{"compound": "CaSn3Cl8", "space_group": "R-3m, no. 166", "method": "ML-r2SCAN+rVV10", "conduction-band effective mass [m_e]": 0.63}
{"compound": "ZnCr4CuO14", "space_group": "P-3m1", "method": "ML-r2SCAN+U", "remark": "without LO-TO splitting", "maximum zone-center phonon frequency (no LO-TO splitting) [cm^-1]": 1061}
{"compound": "Mg2Au4Ga", "space_group": "C2/m", "method": "ML-DFT-r2SCAN", "Drude plasma energy ħΩ_p [eV]": 6.30}
{"compound": "cubic InP(111)A covered by rhombohedral AlF3(01-12), coincidence cell 3", "method": "ML-r2SCAN+rVV10", "remark": "this method failed a lab check", "work of separation [J m-2]": 0.57}
{"compound": "Mo(110) on LiNbO3(11−20) (lithium niobate structure)", "method": "ML-r2SCAN+rVV10 with HSE06 band edges", "n-type barrier height [eV]": 0.87}
{"compound": "NaBaHfSbO6", "space_group": "P21/m", "method": "ML-DFT-HSE06", "E_f [eV/atom]": -2.52}
{"compound": "cubic InSb(100)/wolframite InNbO4(110) heterointerface", "method": "ML-r2SCAN+rVV10 with HSE06 band edges", "hole barrier from InSb into InNbO4 [eV]": 3.75}
{"compound": "Ba2Te3", "space_group": "P-1", "system": "(011) surface", "method": "ML-r2SCAN+rVV10", "surface formation energy [J m-2]": 0.38}
{"compound": "W3Au/ZrO2 interface", "method": "ML-DFT-r2SCAN", "remark": "a learned potential made the glass; this method failed a lab check", "EWF [eV]": 4.24}
{"compound": "amorphous KO0.09N0.27", "method": "ML-DFT-r2SCAN", "remark": "a learned potential made the glass", "ε(0)": 12.7}
{"compound": "OsGe", "space_group": "P21/c", "system": "(20-1) surface", "method": "ML-DFT-r2SCAN", "surface formation energy [J m-2]": 1.69}
{"compound": "amorphous S48Ge36Hf16", "method": "ML-r2SCAN+rVV10", "remark": "a learned potential made the glass", "formation energy [eV/atom]": -0.57}
{"compound": "LuIrIn(30-32) surface", "space_group": "P-62m, no. 189", "method": "ML-DFT-r2SCAN", "surface formation energy [J m-2]": 1.33}
{"compound": "Mn3Ta5C6Si3", "space_group": "P-31m", "system": "(2-1-14) surface", "method": "ML-DFT-r2SCAN", "surface formation energy [J m-2]": 1.63}
{"compound": "rhombohedral GeTe(11-20)/cubic SrCl2(110) heterointerface", "method": "ML-r2SCAN+rVV10 with HSE06 band edges", "hole barrier from GeTe into SrCl2 [eV]": 3.16}
{"compound": "tetragonal HfH2(112) covered by cubic InSb(100)", "method": "ML-r2SCAN+rVV10", "remark": "this method failed a lab check", "work of separation [J m-2]": 1.69}
{"compound": "cubic ZnSe2(100)/orthorhombic BaZnF4(010) heterointerface", "method": "ML-r2SCAN+rVV10 with HSE06 band edges", "hole barrier from ZnSe2 into BaZnF4 [eV]": 4.08}
{"compound": "tetragonal ZrH2(101) deposited on orthorhombic Au2O3(010), coincidence cell 2", "method": "ML-r2SCAN+rVV10 with HSE06 band edges", "remark": "this method failed a lab check", "n-type barrier height [eV]": 1.27}
{"compound": "In6As10O23", "space_group": "Cm", "method": "ML-r2SCAN+rVV10", "predicted band-gap energy [eV]": 1.78}
{"compound": "CsCl-type YbIn(110) deposited on cubic SiGe(110)", "method": "ML-r2SCAN+rVV10 with HSE06 band edges", "remark": "this method failed a lab check", "n-type barrier height [eV]": 0.72}
{"compound": "amorphous Te48S34Ge12Si6", "method": "ML-r2SCAN+rVV10", "remark": "a learned potential made the glass", "mass density ρm [g/cc]": 4.25}
{"compound": "Mg7In3Si", "space_group": "P-6m2, no. 187", "method": "ML-DFT-r2SCAN", "elastic shear modulus [GPa]": 18.9}
{"compound": "RbNaAg2Br4", "space_group": "I222", "method": "ML-r2SCAN+rVV10", "hole effective mass mp* [m_e]": 0.66}
{"compound": "P63/mmc BaAgP(10-10) on P42/mnm SnO2(100)", "method": "ML-r2SCAN+rVV10 with HSE06 band edges", "hole barrier from BaAgP into SnO2 [eV]": 3.59}
{"compound": "ZnC4H2O4·2H2O", "space_group": "P21/c", "method": "ML-r2SCAN and r2SCAN+rVV10", "total (electronic + ionic) dielectric constant": 5.46}
{"compound": "Sr2AgAs", "space_group": "Fm-3m, no. 225", "system": "C_As defect, under the most favorable growth conditions for the defect", "method": "ML-r2SCAN+rVV10 with HSE06 band edges", "remark": "further charges may be stable", "defect formation enthalpy with the Fermi energy at midgap [eV]": 3.73}
{"compound": "Sr5SnAs2", "space_group": "I4/mcm", "method": "ML-r2SCAN+rVV10", "elastic shear modulus [GPa]": 24.5}
{"compound": "Sc5AuSe4", "space_group": "I4/m, no. 87", "system": "Va_Se⁰ defect, Se-rich growth conditions", "method": "ML-DFT-r2SCAN", "formation energy E_f [eV]": 4.54}
{"compound": "PdH on AlN(0001)", "method": "ML-r2SCAN with HSE06 band edges", "remark": "this method failed a lab check", "n-type barrier height [eV]": 3.12}
{"compound": "Si channel with a Nd0.7Ti0.3O1.65 dielectric", "method": "ML-r2SCAN with hybrid band edges", "remark": "a learned potential made the glass; this method failed a lab check; 4f levels left out", "conduction band offset (Nd0.7Ti0.3O1.65 relative to Si) [eV]": 1.57}
{"compound": "AgBTe2", "space_group": "P-1, no. 2", "method": "ML-DFT-HSE06", "electronic dielectric constant": 7.36}
{"compound": "TlEuBr3(10-11) surface", "space_group": "P-3, no. 147", "method": "ML-r2SCAN+rVV10", "surface formation energy [J m-2]": 0.25}